## CrPO3S [C2/m, no. 12]
ML-r2SCAN+rVV10 and PBEsol+U results
electronic permittivity: 4.54